Output of a DFT surrogate for materials that may not exist (not simulated directly):

[ML-r²SCAN] hexagonal Au₆In₂Mg₄Ni₂Y₃ (space group P6̄2m, No. 189): E_f = -0.63 eV per atom
[ML-r2SCAN+rVV10 with HSE06 band edges] P3121 Se(10-10) on I4/mmm Bi2O2Te(103): valence band lineup (film measured from the substrate) = -0.58 eV
[ML-HSE06] trigonal ClK₂SbSn (space group P3m1, No. 156): estimated energy band gap = 1.07 eV
[ML-r²SCAN] Ta₃Sn deposited on BeTe(110): interfacial energy γ = 1.04 J m-2